Within ML-r2SCAN with spin–orbit coupling, BiCaNbO6 (space group No. 109) is found to have a VB spin-splitting coefficient α of 0.0881 eV Å.

Cl8Mg3Na2 (space group No. 12) was studied in ML-r2SCAN with spin–orbit coupling, where its VB spin-splitting coefficient α equals 0.0000 eV Å.

H9Hg2MgRb3 (space group No. 164) was studied in ML-r2SCAN with spin–orbit coupling, where its VB spin-splitting coefficient α equals 0.0000 eV Å.

AgBaLaSe12V2 (space group No. 2) was studied in ML-r2SCAN with spin–orbit coupling, where its VB spin-splitting coefficient α equals 0.0000 eV Å.

C7H15N3O6 (space group No. 1) was studied in ML-r2SCAN with spin–orbit coupling, where its VB spin-splitting coefficient α equals 0.0037 eV Å.

Within ML-r2SCAN with spin–orbit coupling, Br6InMgSc (space group No. 1) is found to have a VB spin-splitting coefficient α of 0.0986 eV Å.

Ag2H6PbSe6 (space group No. 14) was studied in ML-r2SCAN with spin–orbit coupling, where its VB spin-splitting coefficient α equals 0.0000 eV Å.

AuO8P2Sb (space group No. 12) was studied in ML-r2SCAN with spin–orbit coupling, where its VB spin-splitting coefficient α equals 0.0000 eV Å.

Within ML-r2SCAN with spin–orbit coupling, Ba3BiLaS6 (space group No. 167) is found to have a VB spin-splitting coefficient α of 0.0000 eV Å.

diantimony tetroxide (SbO2) (space group No. 14) was studied in ML-r2SCAN with spin–orbit coupling, where its VB spin-splitting coefficient α equals 0.0000 eV Å.

BiCsTe3Zn (space group No. 63) was studied in ML-r2SCAN with spin–orbit coupling, where its VB spin-splitting coefficient α equals 0.0000 eV Å.

AgBr4Cs5 (space group No. 139) was studied in ML-r2SCAN with spin–orbit coupling, where its VB spin-splitting coefficient α equals 0.0000 eV Å.

O6TeTl6 (space group No. 148) was studied in ML-r2SCAN with spin–orbit coupling, where its VB spin-splitting coefficient α equals 0.0000 eV Å.

Ca2O6RhTa (space group No. 14) was studied in ML-r2SCAN with spin–orbit coupling, where its VB spin-splitting coefficient α equals 0.0000 eV Å.

Ca5P4 (space group No. 62) was studied in ML-r2SCAN with spin–orbit coupling, where its VB spin-splitting coefficient α equals 0.0000 eV Å.

BaLaAgS3 (space group P21/m) was studied in ML-r2SCAN with spin–orbit coupling, where its VB spin-splitting coefficient α equals 0.0000 eV Å.

LiGa(SeO4)2 (space group C2/m) was studied in ML-r2SCAN with spin–orbit coupling, where its VB spin-splitting coefficient α equals 0.0000 eV Å.

H12Mo4O8Si11Zn2 (space group No. 2) was studied in ML-r2SCAN with spin–orbit coupling, where its VB spin-splitting coefficient α equals 0.0000 eV Å.

Within ML-r2SCAN with spin–orbit coupling, F8Hg2NaSc (space group No. 65) is found to have a VB spin-splitting coefficient α of 0.0000 eV Å.

Within ML-r2SCAN with spin–orbit coupling, Fr2O2Zn (space group No. 72) is found to have a VB spin-splitting coefficient α of 0.0000 eV Å.

NbO18RbS2W3 (space group No. 66) was studied in ML-r2SCAN with spin–orbit coupling, where its VB spin-splitting coefficient α equals 0.0000 eV Å.

Within ML-r2SCAN with spin–orbit coupling, Ca4Mg3P2Sb8Sn4 (space group No. 5) is found to have a VB spin-splitting coefficient α of 0.5169 eV Å.

Br4C6IN3 (space group No. 14) was studied in ML-r2SCAN with spin–orbit coupling, where its VB spin-splitting coefficient α equals 0.0000 eV Å.

KLuGeS3 (space group P21/m) was studied in ML-r2SCAN with spin–orbit coupling, where its VB spin-splitting coefficient α equals 0.0000 eV Å.

CdH6N4O4Te6 (space group No. 2) was studied in ML-r2SCAN with spin–orbit coupling, where its VB spin-splitting coefficient α equals 0.0000 eV Å.

Br3Li2Rb (space group No. 71) was studied in ML-r2SCAN with spin–orbit coupling, where its VB spin-splitting coefficient α equals 0.0000 eV Å.

H12N2O4Si6 (space group No. 2) was studied in ML-r2SCAN with spin–orbit coupling, where its VB spin-splitting coefficient α equals 0.0000 eV Å.

Within ML-r2SCAN with spin–orbit coupling, Rb7Te4Tl (space group No. 166) is found to have a VB spin-splitting coefficient α of 0.0000 eV Å.

Within ML-r2SCAN with spin–orbit coupling, H23PtC21Br2N4 (space group No. 141) is found to have a VB spin-splitting coefficient α of 0.0000 eV Å.

H10N14O3Ti4 (space group No. 2) was studied in ML-r2SCAN with spin–orbit coupling, where its VB spin-splitting coefficient α equals 0.0000 eV Å.

Within ML-r2SCAN with spin–orbit coupling, K2NpSc2Se6 (space group No. 31) is found to have a VB spin-splitting coefficient α of 0.0897 eV Å.

Within ML-r2SCAN with spin–orbit coupling, AuSScSrTe2 (space group No. 63) is found to have a VB spin-splitting coefficient α of 0.0000 eV Å.